Predictions of a model fitted to DFT.

an ML model of the study of adsorption in HSE06 (starting from r²SCAN's structures) run on TbCu3NiFe (R3m), (0001) surface finished: sulfur adsorption energy calculated with the HSE06 hybrid functional = -2.70 eV
ML-RPBE run on TiTeO5 (C2/c), (11-2) face finished: ΔE_H (RPBE) = -1.46 eV
ML-r2SCAN run on C4H8N4 (P21/c), (010) surface finished: O adsorption energy (r2SCAN) = 2.07 eV
ML-RPBE run on SnCdLi2S4 (I-4), (102) face finished: ΔE_H (RPBE) = 0.21 eV